Neural-network predictions for known or invented materials (not first-principles results).

1. Au3AlS4 [Pmn21]: ML-r²SCAN+rVV10 net spin moment 0.000 Bohr magnetons per atom
2. K₃LiNiO₆Se [C2]: ML-r²SCAN+U shifted to the HSE06 gap direct absorption onset at α = 10 μm⁻¹ 5.13 eV
3. Au₆Co₃Hf₁₀Ni₆Sc₁₈ [P1̄]: ML-r²SCAN imaginary part of the dielectric constant due to interband transitions at 3 eV 13.6
4. RbPaV2O8 [P-3m1]: ML-r²SCAN n-type DOS effective mass 4.4 m₀